Rough figures, taken from calculations and perturbed at random

At the approximate HSE06 level, a defect pair of a C-on-O substitution and an Y-on-Hf substitution in orthorhombic HfO₂ (hafnia) (space group Pca2₁, #29) (remark: the host may rearrange around C_O–Y_Hf(+5); C_O–Y_Hf(+5) may not be converged; the host may rearrange around C_O–Y_Hf(+3)) shows a transition level above valence band (+5/+3) of 2.59 eV.